Surrogate-model predictions:

ML-r²SCAN run on Pt₂ScY₃Zn₃ (No. 229) finished: absorption of a small sphere in water (400 to 700 nm) = 22.8 μm²/μm³
ML-r²SCAN run on CuGe₆Lu₆Zn₂ (No. 12) finished: absorption of a small sphere in water (400 to 700 nm) = 12.4 μm²/μm³
ML-r²SCAN run on In₂Ta₃Ti (No. 42) finished: absorption of a small sphere in water (400 to 700 nm) = 12.0 μm²/μm³
ML-r²SCAN run on Au₄Ca₂Pt₃Zn (No. 115) finished: absorption of a small sphere in water (400 to 700 nm) = 19.4 μm²/μm³
ML-r²SCAN run on AgAs₂BaO₄PdY₂ (No. 25) finished: absorption of a small sphere in water (400 to 700 nm) = 8.76 μm²/μm³
ML-r²SCAN run on NTi₂Y (No. 194) finished: absorption of a small sphere in water (400 to 700 nm) = 18.6 μm²/μm³
ML-r²SCAN run on Ni₈Si₂Zn (No. 61) finished: absorption of a small sphere in water (400 to 700 nm) = 20.6 μm²/μm³
ML-r²SCAN run on Pt₃Zn (No. 59) finished: absorption of a small sphere in water (400 to 700 nm) = 13.9 μm²/μm³
ML-r²SCAN run on NdCrLuO (P4/nmm) finished: absorption of a small sphere in water (400 to 700 nm) = 19.5 μm²/μm³
ML-r²SCAN run on Au₂CuZn₆ (No. 12) finished: absorption of a small sphere in water (400 to 700 nm) = 12.3 μm²/μm³
ML-r²SCAN run on Ir₂LiSc (No. 63) finished: absorption of a small sphere in water (400 to 700 nm) = 14.3 μm²/μm³
ML-r²SCAN run on Ga₅Ir₂V (No. 71) finished: absorption of a small sphere in water (400 to 700 nm) = 12.2 μm²/μm³
ML-r²SCAN run on Ga₄Mn₉Pd₄Sr₃Zr₃ (No. 6) finished: absorption of a small sphere in water (400 to 700 nm) = 16.6 μm²/μm³
ML-r²SCAN run on Mg3GaCo2Ge2Au (Pmmm) finished: absorption of a small sphere in water (400 to 700 nm) = 13.7 μm²/μm³
ML-r²SCAN run on Dy₄Mg₅Y₉ (No. 123) finished: absorption of a small sphere in water (400 to 700 nm) = 21.1 μm²/μm³
ML-r²SCAN run on AgCuPt₄ (No. 216) finished: absorption of a small sphere in water (400 to 700 nm) = 16.3 μm²/μm³